Machine-learning estimates, not calculations

film of Sc₅Ge₃ (0001) on PrH₂ (111) by ML-predicted r²SCAN+rVV10 → work of separation 1.57 J/m^2